These calculated values have been blurred a little, so none is exact

Crystal, Symmetry, System, Theory, Remark, Result
4H-CSi, P6₃mc, pair made of an interstitial N atom and Si on the C site, approximate HSE06 hybrid DFT, Si_C–N_i(+3) can rearrange into a lower defect; Si_C–N_i can rearrange into a lower defect; N_i can rearrange into a lower defect, "association energy (Si_{C}[+1] + Nᵢ[+2] ⇌ (Si_{C}-Nᵢ)[+3], > 0 is attractive) 2.96 eV"
wurtzite GaN, -, pair made of Zn at the Ga position and Fe at the Ga position, approximate HSE06 hybrid DFT, -, "association energy (Fe_{Ga}[0] + Zn_{Ga}[-1] ⇌ (Fe_{Ga}-Zn_{Ga})[-1], > 0 is attractive) -0.14 eV"
monoclinic HfO2, P21/c, Si on Hf's site next to interstitial O, approximate HSE06 hybrid DFT, some electrons of Si_Hf–O_i(-4) may be the host's own; Si_Hf–O_i(-4) may not be converged; some electrons of Si_Hf(-2) may be the host's own, "association energy (Fermi level at the conduction band minimum, > 0 is attractive) -0.11 eV"